Rough figures, taken from calculations and perturbed at random.

The approximate HSE06 transition level (+3/+1) above Ev for the N vacancy (V_N) in beta-Si3N4 is 0.01 eV.
In this work, the donor level (+1/0) above Ev for a substitutional Al impurity at the Si site (Al_Si) in alpha-quartz SiO2 (P3221) at the approximate r²SCAN level is about -0.01 eV.
Modelling Si on Hf's site next to a vacancy of Hf in HfZrO4 (Pc, an ordered alloy) (remark: the host may rearrange around Si_Hf–v_Hf(0); the host may rearrange around Si_Hf–v_Hf(-1)) with approximate HSE06, one finds that the acceptor ionization energy (0/−1) is about 1.58 eV.
Approximate r²SCAN predicts the transition level (−2/−4) above Ev for a substitutional Ge impurity at the La site next to the La vacancy (Ge_La–V_La) in hexagonal La2O3 (remark: the host may rearrange around Ge_La–v_La(-4); Ge_La–v_La(-4) may not be converged; Ge_La–v_La can rearrange into a lower defect) to be about 3.43 eV.
Checked the approximate r²SCAN transition level (0/−2) above Ev for a substitutional Hf impurity at the Al site next to a N interstitial (Hf_Al–N_i) in w-AlN and got 3.76 eV.
Estimated double acceptor level (−1/−2) above Ev for In on Ga's site next to Li on Ga's site in wurtzite GaN (P63mc) (approximate r²SCAN): 0.84 eV.
[approximate r²SCAN] The double acceptor level (−1/−2) above Ev for a substitutional Be impurity at the B site next to a substitutional Mg impurity at the B site (Be_B–Mg_B) in BN (F-43m) is 1.08 eV.
Method: approximate HSE06; property: transition level (0/−2) above Ev; structure: a substitutional Y impurity at the Hf site next to a substitutional Y impurity at the Hf site (Y_Hf–Y_Hf) in ordered Hf0.5Zr0.5O2 (Pc, atomically ordered alloy); value: 0.72 eV.
The approximate HSE06 result for the double acceptor level (−1/−2) above Ev of a substitutional Li impurity at the Zn site next to a substitutional N impurity at the O site (Li_Zn–N_O) in wurtzite ZnO (P63mc) (remark: at or just beyond a band edge in HSE06) is 2.84 eV.
The predicted transition level (+6/+5) above Ev for S on O's site next to interstitial N in monoclinic HfO2 (P21/c) (remark: S_O–N_i(+6) may not be converged; S_O–N_i(+5) can rearrange into a lower defect; S_O–N_i(+5) may not be converged; S_O–N_i can rearrange into a lower defect; a level of S_O–N_i may be missing), using approximate PBE0, is 1.22 eV.
Note that the approximate r²SCAN double donor level (+2/+1) above Ev for a substitutional Ba impurity at the Hf site next to a substitutional F impurity at the O site (Ba_Hf–F_O) in monoclinic HfO2 (P21/c) (remark: the host may rearrange around Ba_Hf–F_O(+2); a lower state of Ba_Hf–F_O(+2) may be missing; the host may rearrange around Ba_Hf–F_O(+1)) is about -0.5 eV.
The short answer is that the approximate r²SCAN double acceptor level (−1/−2) above Ev for a substitutional Ga impurity at the Hf site next to a substitutional Ti impurity at the Hf site (Ga_Hf–Ti_Hf) in ordered Hf0.5Zr0.5O2 (Pc, atomically ordered alloy) is about 3.49 eV.
